ML-r2SCAN+U gives the (0001) face of CrCoO₃ (No. 148) (from the bulk band edges) an electron affinity χ of 2.9 eV.
ML-r²SCAN gives MoTiMg4 (F-43m) an interband ε2 averaged over 800–2500 nm of 39.
ML-r²SCAN gives CuCa2F6 (P21/c) (at 300 K) a 90% quantile of the κL-weighted phonon frequency distribution of 199 cm^-1.
ML-r²SCAN predicts that Co4Zn3 (I4/mmm) has a Fermi-level density of states of 0.50 per eV per atom.